Predictions of a model fitted to DFT for real and hypothetical materials:

We ran ML-r2SCAN meta-GGA on tetragonal TlCo₂As₂ [I4/mmm, #139] and found that its bulk resistivity × electron mean free path is 19 ×10⁻¹⁶ Ω m².